# Predictions of a model fitted to DFT for real and hypothetical materials

ML-HSE06 + SOC run on indium phosphide/In0.5Al0.25Ga0.25As0.9375Sb0.0625 heterojunction, pseudomorphic on InP(001) (remark: this method failed a lab check) finished: VBO (InP − In0.5Al0.25Ga0.25As0.9375Sb0.0625) = -0.41 eV
ML-r²SCAN run on monoclinic Ni3Pd4 [C2/c, monoclinic] finished: estimated bandgap energy = 0.00 eV
ML-r²SCAN run on monoclinic V3LuO9 [C2/m, monoclinic], neutral oxygen monovacancy, O-rich growth conditions finished: formation enthalpy = 3.55 eV
ML-r²SCAN+rVV10 with HSE06 band edges run on monoclinic RhCaF6 [C2/m, monoclinic], fluorine-on-rhodium antisite defect, defect formation energy minimized over growth conditions (remark: further charges may be stable) finished: energy of defect formation with the Fermi level at the gap centre = 3.70 eV
ML-r²SCAN run on magnesium diboride in contact with AlGaAs2 (001) finished: interfacial energy = 0.63 J/m²
ML-r²SCAN and r²SCAN+rVV10 run on trigonal Al2Zn2Se5 [P-3m1, trigonal] finished: static dielectric constant = 11.2
ML-r²SCAN with HSE06 band edges run on Ca4Mg3Hg4Te5S6 [P1], S on Hg's site (remark: further charges may be stable) finished: (0/+) donor level above the valence band = 0.38 eV
ML-r²SCAN run on monoclinic Sc3Hf2Ca2As9Se24 [C2/c, monoclinic] finished: shear modulus G = 14.1 GPa
ML-r²SCAN run on Ag2VNbO6 [C2/m], (112) surface finished: VBM depth below vacuum = 6.61 eV
an ML model of a dielectric-dependent hybrid + SOC run on barium titanate/sodium tantalate heterojunction, pseudomorphic on LaInO3(001) (remark: this method failed a lab check) finished: VBO (BaTiO3 − NaTaO3) = 0.30 eV
ML-r²SCAN run on La2Fe3B5 [C2], (11-1) surface finished: work function Φ = 3.00 eV
ML-HSE06 + SOC run on gallium nitride/InxAl1−xN (x = 0.0625) heterojunction, pseudomorphic on ZnO(10−10) (remark: this method failed a lab check) finished: CBO (In0.0625Al0.9375N − GaN) = 0.82 eV
ML-r²SCAN run on SrRu2O6 [P-31m] finished: hole effective mass mh* = 3.16 m₀
ML-r²SCAN+rVV10 run on monoclinic PaScS4 [Cm, monoclinic] finished: conduction-band effective mass = 5.6 m₀
ML-HSE run on Ca3In2Si3O12 [Ia-3d], Cu on In's site (remark: further charges may be stable) finished: (−/0) acceptor level above the valence band = 2.01 eV
ML-r²SCAN+rVV10 run on cubic Cd4AgP11 [F-43m, cubic], P–Ag antisite pair, charge: 0 finished: energy cost of swapping two nearby atoms = 1.83 eV
ML-r²SCAN run on La5Rh15B4 [P4/mmm] finished: estimated bandgap energy = 0.00 eV
ML-r²SCAN+rVV10 run on zirconium silicate (100)/platinum (111) interface (remark: this method failed a lab check) finished: work of separation = 0.93 J/m²
ML-r²SCAN+rVV10 run on rhombohedral MgGe2Te2S3 [R3, rhombohedral] finished: hole effective mass mh* = 1.05 m₀
ML-r²SCAN run on tetragonal ZnIrNi2B [P4/mmm, tetragonal] finished: estimated bandgap energy = 0.00 eV
ML-HSE06 + SOC run on GaAs0.6875P0.3125/Si0.25Ge0.75 on Si0.46875Ge0.53125(001) (remark: this method failed a lab check) finished: VBO (GaAs0.6875P0.3125 − Si0.25Ge0.75) = -0.46 eV
ML-r²SCAN run on cubic BeCa3S4 [P-43m, cubic] finished: isotropic average of the lattice thermal conductivity tensor at 300 K without isotopic disorder (phonon Boltzmann equation, r2SCAN meta-GGA) = 5.9 W m⁻¹ K⁻¹
ML-r²SCAN run on AgWO2(AsO4) [P212121], (010) surface finished: surface formation energy = 0.48 J/m²
ML-r²SCAN and HSE06 run on AgPbZrNbO6 [R3] finished: static dielectric constant = 74
ML-HSE run on Ge65Sb35 glass (remark: a learned potential made the glass) finished: estimated bandgap energy with band tails omitted = 1.36 eV
ML-r²SCAN+rVV10 with HSE06 band edges run on Pmn21 Cu2ZnSiS4(010) on P-62m CaAgAs(10-10) finished: VBO (Cu2ZnSiS4 − CaAgAs) = -1.90 eV
ML-r²SCAN run on monoclinic Fe2Ni18As6W [C2/m, monoclinic] finished: plasma energy ħω_p = 2.15 eV
ML-r²SCAN run on monoclinic ThCeBa2N4 [P2/m, monoclinic] finished: isotropic average of the lattice thermal conductivity tensor at 300 K without isotopic disorder (phonon Boltzmann equation, r2SCAN meta-GGA) = 2.79 W m⁻¹ K⁻¹
ML-r²SCAN run on crystalline Ti3Nb/a-ZrO2 gate stack, with 2 interfacial O atoms per nm² (remark: a learned potential made the glass; this method failed a lab check) finished: EWF = 3.56 eV
ML-r²SCAN run on crystalline Mg3In/a-ZrO2 gate stack (remark: a learned potential made the glass) finished: unrelaxed Wad = 2.10 J/m²
ML-r²SCAN+rVV10 run on monoclinic Ag14Rb2Te7Se14S12 [Cc, monoclinic], temperature: 300 finished: isotropic average of the lattice thermal conductivity tensor at 300 K without isotopic disorder (phonon Boltzmann equation, r2SCAN meta-GGA) = 0.280 W m⁻¹ K⁻¹
ML-r²SCAN+rVV10 run on monoclinic Zr2Ti5O12 [C2/m, monoclinic], (11-1) face finished: work function Φ = 3.65 eV